## hexagonal Mg₂MnSi₆Pt₉ (P-62m)
ML-r2SCAN results
daylight through a 10 nm film: 24.5 %

## orthorhombic RuTa₄Te₄ (Ibam)
ML-r2SCAN results
daylight through a 10 nm film: 29.0 %

## YIrRh (P-62m)
ML-r2SCAN results
daylight through a 10 nm film: 18.6 %

## Ca3Al2Zn3Ga4Au3 (I-4m2)
ML-r2SCAN results
daylight through a 10 nm film: 24.9 %

## hexagonal NdRhIn (P-62m)
ML-r2SCAN results
daylight through a 10 nm film: 23.4 %

## NiGe2Au6 (C2/m)
ML-r2SCAN results
daylight through a 10 nm film: 22.5 %

## tetragonal Zn₂Cu₄SbPd₆W (P4/mmm)
ML-r2SCAN results
daylight through a 10 nm film: 23.7 %

## BaNi2Ge6 (Cmmm)
ML-r2SCAN results
daylight through a 10 nm film: 21.2 %

## orthorhombic Sc₆Ru₅Sb (Immm)
ML-r2SCAN results
daylight through a 10 nm film: 30.8 %

## monoclinic La₆Rh₂In (C2/m)
ML-r2SCAN results
daylight through a 10 nm film: 23.9 %

## rhombohedral CaRuRh₂Ga₄ (R-3m)
ML-r2SCAN results
daylight through a 10 nm film: 26.5 %

## monoclinic MgNiSn₃ (C2/m)
ML-r2SCAN results
daylight through a 10 nm film: 14.6 %

## orthorhombic NbMn₄W₃ (Pmmm)
ML-r2SCAN results
daylight through a 10 nm film: 14.8 %

## tetragonal Ti₂In₃ (I4/mmm)
ML-r2SCAN results
daylight through a 10 nm film: 22.2 %

## MgAl2Si (Cmcm)
ML-r2SCAN results
daylight through a 10 nm film: 8.9 %

## orthorhombic Sr₄ZnBi (F222)
ML-r2SCAN results
daylight through a 10 nm film: 48.2 %